Machine-learning estimates, not calculations

formula, method, remark, W_sep [J/m2]
R-3c GaF3(0001) on P-3m1 CaCd2Sb2(10-11), estimated r2SCAN+rVV10, -, 1.44
HfO2(011) (Pbca) covered by hexagonal Ti5Si3(10-10), estimated r2SCAN+rVV10, this method failed a lab check: work of separation, 2.37
rhombohedral Bi2Te3(0001) covered by hexagonal Ti3Al(0001), estimated r2SCAN+rVV10, this method failed a lab check: work of separation, 2.01
cubic NdHg(110) covered by cubic MgPd(100), estimated r2SCAN+rVV10, -, 2.56
cubic RhSi(100) covered by tetragonal Sn(110), estimated r2SCAN+rVV10, -, 1.77
cubic PrMg2(100) covered by cubic YNi2(111), estimated r2SCAN+rVV10, -, 2.5
orthorhombic Ta5B6(010) covered by cubic NdTe(100), estimated r2SCAN+rVV10, -, 2.44
Fm-3m Al(110) on I4/m Nb21S8(110), estimated r2SCAN+rVV10, -, 3.82
orthorhombic Y3GaO6(110) covered by rhombohedral GaGeTe(0001), estimated r2SCAN+rVV10, -, 0.44
cubic Cu(100) covered by cubic MgPd(110), estimated r2SCAN+rVV10, -, 2.73
cubic Nb(110) covered by hexagonal MnAs(10-10), estimated r2SCAN+rVV10, -, 2.92
hexagonal CuScO2(10-10) covered by cubic ScN(100), estimated r2SCAN+rVV10, -, 1.26